Machine-learning estimates

ML-r2SCAN meta-GGA predicts that trigonal Ca1 Cu1 Eu2 Fe1 Ni1 (space group P3̄m1, No. 164) has a volume-normalized absorption cross section of a small nanosphere in water (700–1350 nm) of 6.9 μm²/μm³.
ML-r2SCAN meta-GGA gives orthorhombic Ca3 Ga1 Sr1 (space group Imma, No. 74) a volume-normalized absorption cross section of a small nanosphere in water (700–1350 nm) of 7.3 μm²/μm³.